At the ML-DFT-r2SCAN level, Ca$_2$SiB$_2$O$_7$ [P$\bar{4}$2$_1$m] shows a mean longitudinal polar phonon of 85.5 meV. At the ML-DFT-r2SCAN level, BaLa4Ga4TiO15 [Cmmm] shows a mean longitudinal polar phonon of 64.6 meV. At the ML-DFT-r2SCAN level, Mn$_2$La$_2$O$_3$Se$_2$ [I4/mmm] shows a mean longitudinal polar phonon of 36.5 meV. According to ML-DFT-r2SCAN, K2B2Se7 [C2/c] has a mean longitudinal polar phonon of 17.6 meV. At the ML-DFT-r2SCAN level, ordered BeS$_{0.5}$Se$_{0.5}$ [P$\bar{1}$] shows a mean longitudinal polar phonon of 76.6 meV. According to ML-r2SCAN+rVV10 and r2SCAN, SrTe$_2$F$_{10}$ [C2/c] has a mean longitudinal polar phonon of 42.5 meV. According to ML-DFT-r2SCAN, C8H8O6Zn [C2/c] has a mean longitudinal polar phonon of 50.6 meV. At the ML-DFT-r2SCAN level, AlCs$_3$P$_2$ [R$\bar{3}$m] shows a mean longitudinal polar phonon of 19.9 meV.